# Predictions of a model fitted to DFT for real and hypothetical materials (not calculations)

| compound | symmetry | system | theory | result |
|---|---|---|---|---|
| CaLaAgTe3 | Cmcm | - | ML-r²SCAN shifted to the HSE06 gap | optical absorption coefficient for vertical transitions at a wavelength of 589 nm 1.8 per μm |
| GdCrS3 | P2_12_12 | evaluated at temperature T = 300 K | ML-r²SCAN+U | specific-heat-weighted anharmonic phonon linewidth in percent of frequency 1.31 |